Nominal ML-estimated a lattice parameter of Mn3Cu0.78Sn0.22N0.86 [Pm-3m, No. 221]: 4.539 ångströms
Nominal ML-estimated a lattice parameter of CsYK2P2 [P-3m1]: 6.056 ångströms
Nominal ML-estimated a lattice parameter of GaNNb2 [P63/mmc]: 2.940 ångströms
Nominal ML-estimated a lattice parameter of AgNi4La [P6/mmm, No. 191]: 5.179 ångströms